These notes report only estimates from a machine-learned model of what the named methods would give, not calculations or measurements. Some random noise has been added.

According to ML-estimated HSE06, the binding energy for N occupying one O site immediately neighbouring Au occupying one Hf site in HfZrO4 (Pc) (remark: all defects neutral) equals about 0.8 eV.
For the 1NN complex of one Mo atom in place of a host In atom with C on the In sublattice in InP (F-43m), we find the ML-estimated HSE06 defect binding energy (pair and separate parts all uncharged, positive means bound) to be 0.47 eV.
Property: pairwise binding energy; system: a defect pair in AlN with Re substituting for Al next to substitutional P on the N site (remark: all defects neutral); ML-estimated HSE06 value: 2.1 eV.
[ML-estimated HSE06] The defect-defect binding energy for the F-on-S substitution and interstitial vanadium on neighbouring sites in bulk 2H-MoS2 (remark: all defects neutral) is 1.32 eV.
Going by ML-estimated HSE06, the defect binding energy (pair and separate parts all uncharged, positive means bound) for the nearest-neighbour pair of one Te atom in place of a host O atom and one Zr atom in an interstitial position in Sc2O3 (Ia-3) should be about 1.1 eV.
Question: For P occupying one O site with the Mo interstitial as its nearest neighbour in bixbyite In2O3, what is the pair binding strength (energy by which the neutral pair lies below its separate neutral constituents) in ML-estimated HSE06? Answer: about 2.3 eV.
Here the binding energy (separated minus paired, all defects neutral) for Mo at a site normally held by Si directly beside a vacancy on the Si sublattice in SiC (F-43m) is given by ML-estimated HSE06 as about 1.69 eV.
Within ML-estimated HSE06, the neutral-pair binding energy (positive when the pair is more stable than its separate neutral parts) for Cl substituting for Sb adjacent to a single Pd interstitial in zinc-blende GaSb comes to about 1.22 eV.
Within the ML-estimated HSE06 approximation, the pair stabilization energy (energy saved by combining two neutral defects into a neutral complex) for the nearest-neighbour configuration of Au on the In sublattice and substitutional W on the In site in In0.5Ga0.5As, with In and Ga in alternate (001) planes (the real alloy is mostly random) takes the value about 0.2 eV.
ML-estimated HSE06 puts the complex binding energy (sum of the two neutral formation energies minus that of the neutral pair) for Bi substituting for S and Se occupying one S site on neighbouring sites in monolayer MoS2 at 0.1 eV.
The predicted pair stabilization energy (energy saved by combining two neutral defects into a neutral complex) for a vacancy on the O sublattice with substitutional Pt on the Ti site as its nearest neighbour in rutile TiO2, using ML-estimated HSE06, is 2.58 eV.
At the ML-estimated HSE06 level, the complex binding energy (sum of the two neutral formation energies minus that of the neutral pair) for a complex of Zn occupying one N site and Li occupying one Si site at nearest-neighbour separation in Si2N2O (Cmc21) is 7.2 eV.
For interstitial Ta trapped at the Se vacancy in ZnSe, we find the ML-estimated HSE06 pair binding energy (neutral charge states, negative if unbound) to be 2.3 eV.
Note that the ML-estimated HSE06 pairwise binding energy for an added vanadium atom on top of the layer and one Al atom in place of a host Mo atom side by side in monolayer MoS2 (remark: all defects neutral) is 2.4 eV.
The short answer is that the ML-estimated HSE06 neutral-pair binding energy for a single F vacancy in the first coordination shell of the Ti_Ca substitutional defect in CaF2 (Fm-3m) is about -0.6 eV.
If ML-estimated HSE06 is used for an interstitial Ru atom captured by a vacancy on the P sublattice in InP (F-43m), the resulting pair binding strength (energy by which the neutral pair lies below its separate neutral constituents) is about 2.4 eV.
The ML-estimated HSE06 data give the neutral binding energy (referenced to the two isolated neutral defects, positive if pairing is favoured) for a pair of adjacent defects in C comprising F substituting for C and a substitutional Ti atom as 4.68 eV.
